Approximate values from a learned model for known or invented materials:

formula & symmetry & case & theory & remark & result \\
\hline
Pt$_{2}$Te$_{13}$ (platinum telluride) & P2$_{1}$/m, no. 11 & - & ML-r2SCAN+rVV10 & - & bulk modulus 33.0 GPa \\
Li-Pt-Al compound Li$_{2}$Pt$_{5}$Al & Pbam, no. 55 & - & ML-r2SCAN meta-GGA & - & shear modulus 73 GPa \\
P6$_{3}$mc CdS(10-10)/Immm Nb$_{3}$B$_{4}$(001) & - & - & ML-r2SCAN+rVV10 & this method failed a lab check & work of separation 2.35 J/m² \\
Ca4Zn3F14 & P-62m & - & ML-r2SCAN+U & - & estimated band gap 5.82 eV \\
ordered YIn$_{0.5}$Al$_{0.5}$ & Pmma, no. 51 & - & ML-r2SCAN meta-GGA & - & plasma frequency 3.11 eV \\
CsVMoF6 & Imma & (103) surface, from the bulk band edges & ML-HSE06 hybrid DFT & - & ionization energy 4.28 eV \\
glassy Te$_{0.32}$Se$_{0.27}$Si$_{0.23}$As$_{0.18}$ & - & - & ML-r2SCAN+D3 & a learned potential made the glass & estimated gap without tail states 1.52 eV \\
CsYbGaSe$_{3}$ (cesium ytterbium gallium selenide) & Cmcm, no. 63 & (131)-oriented surface & ML-r2SCAN meta-GGA & - & surface energy 0.34 J/m² \\
Hf$_{3}$Te$_{7}$ (hafnium telluride) & P2$_{1}$/c, no. 14 & - & ML-r2SCAN+rVV10 & - & formation energy -0.83 eV per atom \\
In0.375Al0.5Ga0.125As0.1875P0.8125/Ge0.90625Sn0.09375 on InP(110) & - & - & ML-HSE06+SOC & this method failed a lab check & electron barrier from the first layer into the second -0.59 eV \\
Pt(001) on top of Ca-ended orthorhombic perovskite-type CaZrO$_{3}$(010) & - & - & ML-r2SCAN+rVV10 with HSE06 band edges & - & electron barrier 2.54 eV \\
CdRb$_{2}$GeTe$_{4}$ & I-42m, no. 121 & - & ML-r2SCAN+rVV10 & - & mean lattice thermal conductivity with one isotope of each element at 300 K by the Boltzmann equation in r2SCAN 1.00 W/(m K) \\